Surrogate-model predictions

ML-predicted r2SCAN+rVV10 run on Re(10-11) on a hexagonal La(0001) substrate finished: work of separation = 3.41 J m-2
ML-predicted r2SCAN+rVV10 run on TaB2(10-11) on a BAs(111)B substrate (remark: this method failed a lab check: work of separation) finished: work of separation = 1.98 J m-2
ML-predicted r2SCAN+rVV10 run on Cr3C(010) on a RuB2(100) substrate finished: work of separation = 6.16 J m-2
ML-predicted r2SCAN+rVV10 run on R-3m BaTiF6(10-10) on R-3c Ga2O3(01-12) finished: work of separation = 0.63 J m-2
ML-predicted r2SCAN+rVV10 run on Pm-3m SmRh(110) on R-3m As(0001) finished: work of separation = 1.73 J m-2
ML-predicted r2SCAN+rVV10 run on ZrTe(10-10) on an IrSi(011) substrate finished: work of separation = 0.81 J m-2
ML-predicted r2SCAN+rVV10 run on ThO2(110) on a Sb2Se3(100) substrate finished: work of separation = 0.44 J m-2
ML-predicted r2SCAN+rVV10 run on Rh(111) on a V3B4(110) substrate finished: work of separation = 4.98 J m-2